Machine-learning estimates, not calculations

We ran surrogate HSE06 on Brᵢ migration in rutile tin dioxide (3+ charge state) and found that its migration barrier is 1.22 eV.

We ran ML-HSE06 on an Al-on-As antisite defect adjacent to a Ni interstitial defect (Al_As–Niᵢ) in zinc-blende aluminum arsenide (space group F-43m, cubic) and found that its binding energy (positive if they attract) (Fermi level at mid-gap) is 1 eV.

We ran ML-HSE06 on La at the Ce position adjacent to N at the O position (La_Ce–N_O) in ceria (CeO₂) (space group Fm-3m, cubic) (remark: shallow levels aren't counted) and found that its transition level below conduction band (+4/+3) is 2.26 eV.

When Pdᵢ migration in zinc-blende ZnTe (neutral charge state) is calculated with estimated r2SCAN, the migration barrier is 0.39 eV.

We ran ML-estimated HSE06 on Hf migration by the vacancy mechanism in CdTe (space group F-43m) (zinc-blende, on Cd's site, paired with a vacancy of Cd, charge -2) and found that its migration barrier is 1.56 eV.

When Pdᵢ migration in rhombohedral yttrium oxyfluoride (2+ charge state) is calculated with estimated r2SCAN, the migration barrier is 2.01 eV.

When In at the Al position adjacent to P at the N position (In_Al–P_N) in wurtzite aluminum nitride is calculated with ML-estimated HSE06, the binding energy (positive if they attract) (In_Al(0) + P_N(0) → In_Al–P_N(0)) is -0.05 eV.

When Gaᵢ migration in cuprite cuprous oxide (1+ charge state) is calculated with ML-r2SCAN, the migration barrier is 0.46 eV.

We ran surrogate HSE06 on Nb at the W position adjacent to Sr at the W position (Nb_W–Sr_W) in 2H-tungsten disulfide (space group P6₃/mmc, hexagonal) (remark: shallow levels aren't counted) and found that its transition level above valence band (0/-1) is 0.21 eV.

We ran surrogate HSE06 on Be at the In position adjacent to Ga at the In position (Be_In–Ga_In) in cubic indium oxide and found that its binding energy (positive if they attract) (between neutral defects) is 0.12 eV.

When Ga at the In position adjacent to Te at the P position (Ga_In–Te_P) in zinc-blende indium phosphide is calculated with ML-predicted HSE06, the binding energy (positive if they attract) (Ga_In(0) + Te_P(+1) → Ga_In–Te_P(+1)) is 0.09 eV.

When P on O's site next to S on O's site in wurtzite BeO (space group P63mc) is calculated with estimated HSE06 (remark: shallow levels aren't counted), the transition level above valence band (-1/-3) is 9.4 eV.

When Cl on O's site next to Si on O's site in hexagonal La2O3 (space group P-3m1) is calculated with ML-HSE06, the binding energy (positive if they attract) (Fermi level at mid-gap) is 0.18 eV.

We ran estimated HSE06 on an O vacancy adjacent to a N interstitial defect (V_O–Nᵢ) in β-gallium oxide (space group C2/m, monoclinic) and found that its binding energy (positive if they attract) (Fermi level at mid-gap) is 1.78 eV.

We ran ML-HSE06 on As at the Si position adjacent to a C interstitial defect (As_Si–Cᵢ) in α-quartz silica (space group P3₂21, trigonal) and found that its binding energy (positive if they attract) (between neutral defects) is 2.51 eV.

When Scᵢ migration in 4H-silicon carbide (3+ charge state) is calculated with estimated r2SCAN, the migration barrier is 2.32 eV.